Estimates for ideal, clean interfaces

Ru(101̄0)/tetragonal BaTiO₃(210) was studied in ML-r2SCAN+rVV10 (remark: this method failed a lab check: work of separation), where its ideal work of separation (W_sep) equals 2.08 J/m². ScAl₃(110)/cubic SrZrO₃(110) was studied in ML-r2SCAN+rVV10 (remark: this method failed a lab check: work of separation), where its ideal work of separation (W_sep) equals 1.95 J/m². Within ML-r2SCAN+rVV10, Ni₃C(101̄4)/PdSb₂(110) is found to have an ideal work of separation (W_sep) of 3.42 J/m². Within ML-r2SCAN+rVV10, NiAs(101̄0)/Ge(111) (remark: this method failed a lab check: work of separation) is found to have an ideal work of separation (W_sep) of 1.51 J/m². ScNi₂(111)/HfC(100) was studied in ML-r2SCAN+rVV10, where its ideal work of separation (W_sep) equals 2.98 J/m². Ti(101̄0)/BiOI(001) was studied in ML-r2SCAN+rVV10 (remark: this method failed a lab check: work of separation), where its ideal work of separation (W_sep) equals 0.98 J/m². Fd-3m Si(111) on R-3m SrUO4(01-12) was studied in ML-r2SCAN+rVV10, where its ideal work of separation (W_sep) equals 2.88 J/m². Ti₆O(101̄0)/Nb₃B₄(001) was studied in ML-r2SCAN+rVV10, where its ideal work of separation (W_sep) equals 4.25 J/m². cubic GaN(100)/BiF₃(010) was studied in ML-r2SCAN+rVV10, where its ideal work of separation (W_sep) equals 2.69 J/m². Within ML-r2SCAN+rVV10, Hf₃AlN(001)/MgB₄(001) (remark: this method failed a lab check: work of separation) is found to have an ideal work of separation (W_sep) of 3.88 J/m². Within ML-r2SCAN+rVV10, AcH₂(111)/cubic La(111) is found to have an ideal work of separation (W_sep) of 1.47 J/m². Within ML-r2SCAN+rVV10, La(001) deposited on Nb-ended Nb₂AlC(0001) (remark: this method has passed no lab check, and failed one on pairs that react) is found to have a separation work of 2.89 J/m².